Neural-network predictions for possibly hypothetical materials (not first-principles results).

[an ML model of a dielectric-dependent hybrid+SOC] junction between β-In0.25Ga1.75O3 and β-Al0.75Ga1.25O3, (−201) orientation, at the in-plane lattice constant of β-Al0.75In0.25GaO3 (remark: this method failed a lab check): conduction band offset (β-Al0.75Ga1.25O3 relative to β-In0.25Ga1.75O3) = 0.60 eV
[ML-r²SCAN+U] LaFeNbO6 in P-31c: estimated band-gap energy = 0.51 eV
[ML-r²SCAN] Be3Hg3Ge6N4O8 in Cc: G = 41.0 GPa
[ML-r²SCAN] YbHCl(001) slab in P4/nmm, from the bulk band edges: ionization energy = 3.28 eV